Rough figures, taken from calculations and perturbed at random

cubic diamond (C), first-neighbour pair formed by the P-on-C substitution and S at a site normally held by C
functional: approximate HSE06
transition level above valence band (+1/-1): 3.67 eV

HfZrO4 (space group Pc), La_Hf-Sc_Hf pair, an ordered alloy
functional: approximate HSE06
remark: the host may rearrange around La_Hf–Sc_Hf(0)
transition level above valence band (0/-2): 1.35 eV

silicon, Au on Si's site next to interstitial Na
functional: approximate HSE06
-1/-2 level, VBM-referenced: 1.18 eV

monoclinic HfO2 (space group P21/c), nearest-neighbour pair of a single W atom replacing Hf and the Sn-on-Hf substitution
functional: approximate HSE06
ε(0/-2) referenced to the valence band edge: 4.81 eV

alpha-quartz GeO2 (space group P3121), Al_Ge-N_O complex
functional: approximate HSE06
ε(0/-1) − E_V: 2.84 eV

4H-SiC (space group P63mc), As_Si substitution next to Mg replacing a Si atom
functional: approximate HSE06
transition level above valence band (0/-1): 0.78 eV

SiGe, ordered as zinc blende (the real alloy is random), single O interstitial and B substituting for Si side by side
functional: approximate HSE06
remark: at or just beyond a band edge in HSE06
transition level above valence band (+1/-1): -0.55 eV

rutile SnO2 (space group P42/mnm), magnesium at a tin site
functional: approximate HSE06
location of ε(0/-1) above the valence band edge: 1.3 eV

monoclinic ZrO2, substitutional magnesium on the zirconium sublattice
functional: approximate HSE06
remark: the host may rearrange around Mg_Zr(+1)
position of the +1/0 level above the VBM: 0.05 eV

crystalline InGaZnO4, with Ga and Zn ordered in rows, nearest-neighbour configuration of substitutional Li on the Zn site and substitutional Sn on the Ga site
functional: approximate HSE06
+1/0 charge-state transition energy above the VBM: -0.13 eV

zinc-blende GaAs, O on As's site next to O on As's site
functional: approximate HSE06
remark: the host may rearrange around O_As–O_As(0)
thermodynamic +2/0 level above the valence band: -0.01 eV

Si2N2O (space group Cmc21), O vacancy beside substitutional N on the O sublattice
functional: approximate HSE06
remark: at or just beyond a band edge in HSE06
transition level above valence band (-2/-3): 6.91 eV

anatase TiO2 (space group I41/amd), N-on-O substitution immediately neighbouring the Al_Ti substitutional defect
functional: approximate HSE06
remark: Al_Ti–N_O(+6) may not be converged
transition level above valence band (+6/+4): 1.22 eV

α-Al2O3, Si atom occupying an Al site paired with an Al vacancy
functional: approximate HSE06
remark: Si_Al–v_Al(-4) may not be converged; Si_Al–v_Al can rearrange into a lower defect
thermodynamic -2/-4 level above the valence band: 8.26 eV